- amorphous Sn74Zr14Ga12 oxide: ML-r2SCAN+rVV10 (remark: a learned potential made the glass) energy of formation ΔEf -2.03 eV/atom
- non-crystalline Ba–Al–Hf–O (16 at.% Ba, 14.4 at.% Al, 10.7 at.% Hf and 58.9 at.% O): ML-r2SCAN+rVV10 (remark: a learned potential made the glass) energy of formation ΔEf -3.38 eV/atom
- non-crystalline Sr–In–O (36.4 at.% Sr, 10.9 at.% In and 52.7 at.% O): ML-r2SCAN+rVV10 (remark: a learned potential made the glass) energy of formation ΔEf -2.63 eV/atom
- a-CoMoZr (atomic ratio Co:Mo:Zr = 74:18:8): ML-r²SCAN (remark: a learned potential made the glass) energy of formation ΔEf 0.14 eV/atom